Predictions of a model fitted to DFT (not first-principles results).

| formula | space group | system | functional | result |
|---|---|---|---|---|
| Ca₂EuBi₂ | P3̄m1, no. 164 | - | ML-r2SCAN+rVV10 | isotopically pure average lattice thermal conductivity at 300 K (r2SCAN, BTE) 2.69 W m-1 K-1 |
| Mg₃Al₃Ag₅Sb₂F₃₀ | P3̄1c, no. 163 | at 300 kelvin | ML-r2SCAN | lattice contribution to thermal conductivity in the isotopically pure limit 0.92 W m-1 K-1 |